Surrogate-model predictions for possibly hypothetical materials (not calculations).

[ML-DFT-r2SCAN] amorphous Ba71B20Sn9 (remark: a learned potential made the glass): ΔEf = -0.22 eV/atom
[ML-DFT-r2SCAN] MgPd (space group P4/mmm): enthalpy of formation = -0.71 eV/atom
[ML-DFT-r2SCAN] amorphous Ge0.78La0.22O0.98N0.6 (remark: a learned potential made the glass): predicted electronic gap counting tail states = 2.80 eV
[ML-DFT-r2SCAN] L21 Co2VAl, (1 0 0) face: work function φ = 4.13 eV
[ML-DFT-r2SCAN] amorphous Ta2O5-doped HfO2 (13.6 mol% Ta2O5) (remark: a learned potential made the glass): dielectric constant κ (static) = 19.2
[ML-r²SCAN+U] Fe1 La3 O9 Rh2 (space group Cm, monoclinic): predicted band gap = 1.05 eV
[ML-r²SCAN with hybrid band edges] Ge7Sn/a-TaO2.14N0.24 interface (remark: a learned potential made the glass; this method failed a lab check): conduction band offset (CBO, barrier for electrons) = 1.80 eV
[ML-DFT-r2SCAN] Ni7Ge8 (space group P2/m): resistivity ρ at 300 K = 16.9 micro-ohm cm